Within ML-r²SCAN+U, the (21-2) surface of CaKO2 in #2 is found to have an occupied surface-state energy relative to the VBM of 0.249 eV. Within ML-r2SCAN, the (10-11) surface of Mn2BiCr3Se8 in R-3m is found to have an occupied surface-state energy relative to the VBM of 0.268 eV. Within ML-r2SCAN, the (100) surface of Ca4SiAs4 in P21/c is found to have an occupied surface-state energy relative to the VBM of 0.135 eV. Within ML-r2SCAN, the (11-20) surface of MoAgAsS in P63mc is found to have an occupied surface-state energy relative to the VBM of 0.160 eV. Within ML-r2SCAN, the (110) surface of AlO4P in #17 is found to have an occupied surface-state energy relative to the VBM of 1.34 eV. Within ML-r2SCAN, the (010) surface of Ga2O5Ti in #36 is found to have an occupied surface-state energy relative to the VBM of 0.363 eV. Within ML-r2SCAN, the (110) surface of Tb3Si2S8I in C2/c is found to have an occupied surface-state energy relative to the VBM of 0.364 eV. Within ML-r2SCAN, the (010) surface of InNaP2Se6 in #2 is found to have an occupied surface-state energy relative to the VBM of 0.166 eV. The (10-11) surface of O4ScV in #152 was studied in ML-r2SCAN, where its occupied surface-state energy relative to the VBM equals 0.540 eV. Within ML-r²SCAN+U, the (001) surface of As4Ni2O14Pd in #15 is found to have an occupied surface-state energy relative to the VBM of 0.57 eV. Within ML-r2SCAN, the (100) surface of Gd2O3 in #62 is found to have an occupied surface-state energy relative to the VBM of 0.177 eV. The (101) surface of BaO4Ti2 in #11 was studied in ML-r²SCAN+U, where its occupied surface-state energy relative to the VBM equals 0.199 eV. Within ML-r2SCAN, the (01-18) surface of FrPd2O3 in R-3m is found to have an occupied surface-state energy relative to the VBM of 0.256 eV. Within ML-r²SCAN+U, the (10-12) surface of MoO7TaZr in #154 is found to have an occupied surface-state energy relative to the VBM of 0.56 eV. The (11-1) surface of NiO6V2 in #15 was studied in ML-r2SCAN, where its occupied surface-state energy relative to the VBM equals 0.385 eV. Within ML-r2SCAN, the (110) surface of MgN2Zr in #13 is found to have an occupied surface-state energy relative to the VBM of 0.178 eV. Within ML-r2SCAN, the (20-1) surface of AsBa2CaO8Ta in #14 is found to have an occupied surface-state energy relative to the VBM of 0.58 eV. The (110) surface of Hg2S2SeZn in #36 was studied in ML-r2SCAN, where its occupied surface-state energy relative to the VBM equals 0.201 eV. The (100) surface of AlAsBa2O6 in #225 was studied in ML-r2SCAN, where its occupied surface-state energy relative to the VBM equals 0.462 eV. The (101) surface of AlMnO8P2 in #11 was studied in ML-r2SCAN, where its occupied surface-state energy relative to the VBM equals 0.342 eV. Within ML-r2SCAN, the (001) surface of Hf3O7Pb in #11 is found to have an occupied surface-state energy relative to the VBM of 0.163 eV. The (110) surface of ZnMg2Fe(PO4)3 in Imma was studied in ML-r²SCAN+U, where its occupied surface-state energy relative to the VBM equals 0.430 eV. Within ML-r²SCAN+U, the (11-22) surface of Bi3InNi2O8 in #143 is found to have an occupied surface-state energy relative to the VBM of 0.259 eV. Within ML-r2SCAN, the (20-1) surface of Ag2AsNbO6 in #12 is found to have an occupied surface-state energy relative to the VBM of 0.278 eV.